Estimated by a model fitted to DFT

Fe(110) on a B-terminated TaB2(0001) substrate was studied in estimated r2SCAN+rVV10 (remark: this method has passed no lab check, and failed one on pairs that react), where its work of separation equals 4.37 J/m². Within estimated r2SCAN+rVV10, NaAlF4(010) on K2PtS2(001) is found to have a work of separation of 0.36 J/m². P4/mmm MnPt(101) on I4/mcm CoSn2(100) was studied in estimated r2SCAN+rVV10, where its work of separation equals 2.05 J/m². NbRuSb(110) on Mg2Si(110) was studied in estimated r2SCAN+rVV10, where its work of separation equals 2.53 J/m². Within estimated r2SCAN+rVV10, HfTe3(001) on Cs2O(10-14) (remark: this method failed a lab check: work of separation) is found to have a work of separation of 0.55 J/m². P21/c Ca3WO6(10-1) on P-4m2 InGaAs2(100) [zincblende (110)] was studied in estimated r2SCAN+rVV10, where its work of separation equals 1.24 J/m². Within estimated r2SCAN+rVV10, Fd-3m PrMg2(110) on Pm-3m TmAu(100) is found to have a work of separation of 2.45 J/m². Ru5Si3(010) on Ba2NF(10-14) was studied in estimated r2SCAN+rVV10 (remark: this method failed a lab check: work of separation), where its work of separation equals 2.21 J/m². Within estimated r2SCAN+rVV10, AuSn(0001) on La2GeI2(0001) (remark: this method failed a lab check: work of separation) is found to have a work of separation of 0.33 J/m². MnIr(101) on V3S(101) was studied in estimated r2SCAN+rVV10, where its work of separation equals 3.74 J/m². Within estimated r2SCAN+rVV10, Ti3InN(111) on Ba2MgWO6(111) (remark: this method failed a lab check: work of separation) is found to have a work of separation of 1.75 J/m². P2/c InTaO4(010) on P-3m1 MgI2(0001) was studied in estimated r2SCAN+rVV10, where its work of separation equals 0.31 J/m². Al(111) on a Ta2Si(112) substrate was studied in estimated r2SCAN+rVV10 (remark: this method has passed no lab check, and failed one on pairs that react), where its work of separation equals 3.01 J/m². PtTe2(0001) on Ag2F(10-10) was studied in estimated r2SCAN+rVV10, where its work of separation equals 0.77 J/m². Within estimated r2SCAN+rVV10, Cmcm TlI(010) on I4/mmm Ba4Sb2O(101) is found to have a work of separation of 0.55 J/m². Sr2PdO3(001) on HgCdO2(11-1) was studied in estimated r2SCAN+rVV10, where its work of separation equals 0.92 J/m². Ag(111) on LaSb(100) was studied in estimated r2SCAN+rVV10, where its work of separation equals 1.26 J/m². Pm-3m FeCo(110) on F-43m AlAs(110) was studied in estimated r2SCAN+rVV10 (remark: this method failed a lab check: work of separation), where its work of separation equals 2.34 J/m². Within estimated r2SCAN+rVV10, Fe2B(001) on Pd3P2S8(0001) (remark: this method failed a lab check: work of separation) is found to have a work of separation of 1.05 J/m². TiAl(101) on a ZnO(11−20) substrate was studied in estimated r2SCAN+rVV10 (remark: this method failed a lab check: a work of adhesion's change between two substrates), where its work of separation equals 2.64 J/m². Within estimated r2SCAN+rVV10, ZrB12(100) on VIr3(100) is found to have a work of separation of 6.08 J/m². Sb(0001) on Bi2O2S(110) was studied in estimated r2SCAN+rVV10 (remark: this method failed a lab check: work of separation), where its work of separation equals 0.29 J/m². SrH2(001) on SrS2(100) was studied in estimated r2SCAN+rVV10, where its work of separation equals 1.07 J/m². Cu3Ge(001) on Cu2SiSe3(010) was studied in estimated r2SCAN+rVV10 (remark: this method failed a lab check: work of separation), where its work of separation equals 1.07 J/m².